Properties predicted by machine learning for real and hypothetical materials:

With ML-hybrid DFT (HSE06), we obtain for orthorhombic O4SrTlV (Pmmn) a predicted bandgap of 4.3 eV.

Calculations on monoclinic difluorobenzene (P2_1/c) with ML-hybrid DFT (HSE06) yield a predicted bandgap of 4.9 eV.

Calculations on triclinic GaS5SnTa (P-1) with ML-hybrid DFT (HSE06) yield a predicted bandgap of 0.5 eV.

Calculations on triclinic MnO24P6Ti5 (P1) with ML-hybrid DFT (HSE06) yield a predicted bandgap of 1.4 eV.

With ML-hybrid DFT (HSE06), we obtain for tetragonal Cu6Ge2Hf3LaPdZn (P4mm) a predicted bandgap of 0.0 eV.

Calculations on monoclinic Cl5SbTl2 (C2) with ML-hybrid DFT (HSE06) yield a predicted bandgap of 3.1 eV.

With ML-evGW0, we obtain for CoSc4Hf(AsO4)6 (C2) a predicted bandgap of 5.1 eV.

With ML-HSE06+D3, we obtain for hexagonal LaP3Zn3 (P6_3/mmc) a predicted bandgap of 0.8 eV.